Machine-learning estimates, not calculations

## TaTe₄ (100) (P4/mcc)/Ca₄Bi₂O (001) (I4/mmm) stack
ML-estimated r2SCAN+rVV10 results
remark: this method failed a lab check: work of separation
W_sep: 0.54 J m⁻²

## HfSi₂ (010) (Cmcm)/ZrSiSe (001) (P4/nmm) stack
ML-estimated r2SCAN+rVV10 results
W_sep: 2.05 J m⁻²

## Pd (100) (Fm3̄m)/ZrB₂ (112̄0) (P6/mmm) stack
ML-estimated r2SCAN+rVV10 results
W_sep: 4.54 J m⁻²

## HfGe₂ (001) (Cmcm)/Xe (111) (Fm3̄m) stack
ML-estimated r2SCAN+rVV10 results
remark: this method failed a lab check: work of separation
W_sep: 0.23 J m⁻²

## Os (101̄1) (P6₃/mmc)/KI (110) (Fm3̄m) stack
ML-estimated r2SCAN+rVV10 results
remark: this method failed a lab check: work of separation
W_sep: 0.77 J m⁻²

## LiPb (011̄2) (R3̄m)/YNi₂ (110) (Fd3̄m) stack
ML-estimated r2SCAN+rVV10 results
W_sep: 2.02 J m⁻²

## Rh (110) (Fm3̄m)/BiI₃ (011̄2) (R3̄) stack
ML-estimated r2SCAN+rVV10 results
remark: this method failed a lab check: work of separation
W_sep: 1.87 J m⁻²

## MoP (101̄1) (P6̄m2)/Ti₅Te₄ (110) (I4/m) stack
ML-estimated r2SCAN+rVV10 results
W_sep: 1.75 J m⁻²

## Fm-3m ThN(100) on P21/c TaON(100)
ML-estimated r2SCAN+rVV10 results
remark: this method failed a lab check: work of separation
W_sep: 2.97 J m⁻²

## ThP (100) (Fm3̄m)/CuSe₂ (101) (Pnnm) stack
ML-estimated r2SCAN+rVV10 results
W_sep: 1.84 J m⁻²

## NbN (101̄0) (P6̄m2)/SrMg (110) (Pm3̄m) stack
ML-estimated r2SCAN+rVV10 results
W_sep: 2.08 J m⁻²

## CsBr (110) (Pm3̄m)/RbN₃ (001) (I4/mcm) stack
ML-estimated r2SCAN+rVV10 results
W_sep: 0.29 J m⁻²

## Cmcm VB(001) on Fm-3m SrF2(110)
ML-estimated r2SCAN+rVV10 results
remark: this method failed a lab check: work of separation
W_sep: 0.98 J m⁻²

## Li (110) (Im3̄m)/Fe₃O₄ (110) (Fd3̄m) stack
ML-estimated r2SCAN+rVV10 results
W_sep: 1.94 J m⁻²

## P-31c Ti3O(0001) on Pm-3m TmTl(100)
ML-estimated r2SCAN+rVV10 results
W_sep: 3.37 J m⁻²

## SrNbO₃ (010) (Pnma)/HfN (100) (Fm3̄m) stack
ML-estimated r2SCAN+rVV10 results
W_sep: 1.88 J m⁻²

## BaO₂ (110) (I4/mmm)/NaBr (100) (Fm3̄m) stack
ML-estimated r2SCAN+rVV10 results
W_sep: 0.44 J m⁻²

## MgSb₂O₆ (001) (P4₂/mnm)/BaS (100) (Fm3̄m) stack
ML-estimated r2SCAN+rVV10 results
W_sep: 1.89 J m⁻²

## C2/m CoGe(001) on Pm-3m CsPbBr3(100)
ML-estimated r2SCAN+rVV10 results
remark: this method failed a lab check: work of separation
W_sep: 1.23 J m⁻²

## Fm-3m HfN(100) on Pm-3m NbO(100)
ML-estimated r2SCAN+rVV10 results
W_sep: 2.49 J m⁻²

## NbIr (100) (P4/mmm)/Si (100) (Fd3̄m) stack
ML-estimated r2SCAN+rVV10 results
remark: this method failed a lab check: work of separation
W_sep: 4.33 J m⁻²

## Pm-3m TiTc(110) on I4/mcm Ta5Si3(110)
ML-estimated r2SCAN+rVV10 results
W_sep: 4.99 J m⁻²

## NdTe (100) (Fm3̄m)/PdHg (101) (P4/mmm) stack
ML-estimated r2SCAN+rVV10 results
W_sep: 1.48 J m⁻²

## Ba₂Nb₅O₉ (001) (P4/mmm)/Ge₄As₂Te₇ (0001) (R3̄m) stack
ML-estimated r2SCAN+rVV10 results
remark: this method failed a lab check: work of separation
W_sep: 0.92 J m⁻²